Output of a DFT surrogate for materials that may not exist (not simulated directly):

When Zn4B2S6O25 (P-3) is calculated with ML-r2SCAN meta-GGA, the G-modulus is 40 GPa. When ScGa(BO3)2 (R-3) is calculated with ML-r2SCAN+U, the me* is 3 m_e. When Rb2CaYbSb2 (P-4m2) is calculated with ML-HSE06 hybrid DFT, the estimated bandgap energy is 1.8 eV. When La14Al2VSb7Se32 (P-1) is calculated with ML-r2SCAN meta-GGA, the r2SCAN electronic dielectric constant is 9. When the (001) surface of Zn7PtW16O56 (P1) is calculated with ML-r2SCAN meta-GGA, the surface energy per unit area is 0.4 J m-2. We ran ML-HSE06 hybrid DFT on B15H17F2IO2 (P-1) and found that its estimated bandgap energy is 4.8 eV. When the Sb (0001)/ML ZrNCl contact is calculated with ML-r2SCAN+rVV10, the unrelaxed work of separation W_sep is 0.2 J m-2. When KNa2CdBr6 (P-1) is calculated with ML-r2SCAN+U+rVV10, the hole effective mass mh* is 6 m_e.